Task: estimate the ML-r2SCAN result for Zr6RuIr in Pm-3.
Answer: Debye temperature θD 215 K

Task: estimate the ML-r2SCAN result for LiGa3S5 in Pbam.
Answer: Debye temperature θD 308 K